Machine-learning estimates, not calculations

| Crystal | Method | Remark | Interfacial work of separation [J/m^2] |
|---|---|---|---|
| Pnma Ni3B(001) on R-3m Sr2NBr(0001) | ML-estimated r2SCAN+rVV10 | this method failed a lab check: work of separation | 0.7 |
| Fd-3m Ca2Ta2O7(100) on Fm-3m LiF(100) | ML-estimated r2SCAN+rVV10 | - | 0.3 |
| P-3m1 Sb2Te(0001) on P4/mmm FePt(001) | ML-estimated r2SCAN+rVV10 | - | 2.2 |
| hexagonal NbAu2(11-20)/cubic lithium selenide (111) | ML-estimated r2SCAN+rVV10 | this method failed a lab check: work of separation | 1 |
| trigonal silica(10-10)/perovskite lanthanum rhodate (110) | ML-estimated r2SCAN+rVV10 | - | 2.6 |
| B2 TbMg(111)/hexagonal samarium(0001) | ML-estimated r2SCAN+rVV10 | - | 1.6 |
| trigonal Ti6O(10-10)/trigonal calcium magnesium nitride (0001) | ML-estimated r2SCAN+rVV10 | this method failed a lab check: work of separation | 2.3 |
| NaCl-type thorium monoselenide (100)/AlB2-type yttrium disilicide (10-10) | ML-estimated r2SCAN+rVV10 | - | 1.4 |